| Crystal | Space group | Functional | net spin moment [μ_B/atom] |
|---|---|---|---|
| In2O6Te | P42/mnm | ML-HSE06 | 0.000 |